These calculated values have been blurred a little, so none is exact

Q: What does approximate HSE06 give for Cd on Ga's site next to Mg on Ga's site in wurtzite GaN [P63mc]?
A: The binding energy associated with Cd_Ga(0) + Mg_Ga(-1) → Cd_Ga–Mg_Ga(-1) is 0.29 eV.

Task: estimate the approximate HSE06 result for a nearest-neighbor pair of Ge on the Si site and Ge at a Si site in quartz (SiO2) [P3221].
Answer: neutral binding energy 0.05 eV

Q: What does approximate HSE06 give for the nearest-neighbour pair of one Sc atom in place of a host Zr atom and the Nb-on-Zr substitution in monoclinic ZrO2?
A: The pair binding energy at total charge -1 is -0.21 eV.

Q: What does approximate HSE06 give for substitutional tungsten on the hafnium sublattice next to interstitial hydrogen in monoclinic HfO2 [P21/c]?
A: The binding energy (attraction positive) for W_Hf(+2) + H_i(+1) → W_Hf–H_i(+3) is -0.33 eV.

Q: What does approximate HSE06 give for the S_N-Zn_Al pair in 2H-AlN?
A: The binding energy of the +1 complex is 0.38 eV.

Task: estimate the approximate HSE06 result for substitutional N on the O sublattice next to a vacancy on the O site in B1 MgO (remark: N_O–v_O(+5) may not be converged; N_O(+4) may not be converged).
Answer: binding energy (Fermi level at the valence band's top) -1.21 eV

Q: What does approximate HSE06 give for a complex of a C atom occupying an As site and a vacant Ga site in zinc-blende GaAs (remark: C_As–v_Ga can rearrange into a lower defect; v_Ga can rearrange into a lower defect)?
A: The binding energy for E_F pinned at the conduction band's bottom is -1.36 eV.

Q: What does approximate HSE06 give for a nearest-neighbor pair of a vacant zirconium site and a V_O vacancy in HfZrO4 [Pc] (an ordered alloy) (remark: v_Zr can rearrange into a lower defect)?
A: The complex binding energy for total charge -3 is 1.78 eV.

Q: What does approximate HSE06 give for the P_Ge-F_i complex in zinc-blende SiGe (an ordered alloy) (remark: F_i can rearrange into a lower defect)?
A: The pair binding energy (P_Ge(+1) + F_i(-1) → P_Ge–F_i(0)) is 0.64 eV.

Q: What does approximate HSE06 give for a complex of substitutional Sn on the Ga sublattice and a F_i interstitial in InGaZnO4 [P2/m] (an ordered alloy) (remark: F_i can rearrange into a lower defect)?
A: The energy gain upon Sn_Ga(+1) + F_i(0) → Sn_Ga–F_i(+1) is 0.36 eV.

Task: estimate the approximate HSE06 result for Si replacing an Y atom next to the Y vacancy in bixbyite Y2O3 (remark: the host may rearrange around Si_Y–v_Y(-4); Si_Y–v_Y(-4) may not be converged; some electrons of Si_Y(-2) may be the host's own).
Answer: binding energy at E_F = the conduction band's bottom 0.1 eV

Q: What does approximate HSE06 give for the 1NN complex of Al on the Sn sublattice with the Ga-on-Sn substitution in rutile SnO2 [P42/mnm] (remark: the host may rearrange around Al_Sn–Ga_Sn(0))?
A: The E_B (neutral) is 0.46 eV.

Task: estimate the approximate HSE06 result for Ga on In's site next to N on O's site in bixbyite In2O3 [Ia-3].
Answer: binding energy (positive if they attract) (between neutral defects) -0.17 eV

Q: What does approximate HSE06 give for a nearest-neighbor pair of a Sc_Si substitution and a B atom occupying a C site in 4H-SiC [P63mc] (remark: B_C–Sc_Si can rearrange into a lower defect)?
A: The Fermi-level-dependent binding energy at mid-gap is -0.41 eV.

Q: What does approximate HSE06 give for the 1NN complex of Li on the Zn sublattice with substitutional Li on the Zn site in cubic ZnSe?
A: The neutral complex dissociation energy is 1.37 eV.

Q: What does approximate HSE06 give for a complex of silicon in place of one indium atom and a vacancy on the indium site in CuAu-type InGaAs2 (an ordered alloy) (remark: v_In can rearrange into a lower defect)?
A: The binding energy (positive if they attract) (between neutral defects) is 0.66 eV.

Q: What does approximate HSE06 give for F on the O sublattice adjacent to Y on the Hf sublattice in HfSiO4 [I41/amd]?
A: The binding energy (positive if they attract) (Fermi level at the valence band's top) is 0.24 eV.

Q: What does approximate HSE06 give for the 1NN complex of O at an interstitial site with a single O interstitial in hexagonal La2O3?
A: The binding energy with the Fermi level at mid-gap is 0.76 eV.

Task: estimate the approximate HSE06 result for In on Si's site next to a vacancy of Si in silicon.
Answer: E_B (neutral) 2.67 eV

Task: estimate the approximate HSE06 result for a single Ge atom replacing Ga adjacent to one Ti atom in place of a host Ga atom in β-Ga2O3.
Answer: neutral complex dissociation energy 0.08 eV

Q: What does approximate HSE06 give for a nearest-neighbor pair of a vacant Sc site and N at an O site in cubic Sc2O3 [Ia-3]?
A: The binding energy of the complex formed via N_O(0) + v_Sc(-3) → N_O–v_Sc(-3) is 0.06 eV.

Task: estimate the approximate HSE06 result for the Al_Si-V_N pair in Si2N2O [Cmc21] (remark: Al_Si–v_N can rearrange into a lower defect; v_N can rearrange into a lower defect).
Answer: binding energy of the complex formed via Al_Si(-1) + v_N(-1) → Al_Si–v_N(-2) -0.56 eV

Q: What does approximate HSE06 give for a nearest-neighbor pair of a Zr atom occupying an Al site and a F atom occupying an O site in α-Al2O3 [R-3c] (remark: some electrons of F_O–Zr_Al(-3) may be the host's own)?
A: The complex binding energy for total charge -3 is 2.68 eV.

Task: estimate the approximate HSE06 result for a vacancy on the La site paired with a H atom at an interstitial site in rhombohedral LaAlO3 (remark: the host may rearrange around v_La–H_i(+2); a lower state of v_La–H_i(+2) may be missing).
Answer: binding energy with the Fermi level at the valence band's top 1.51 eV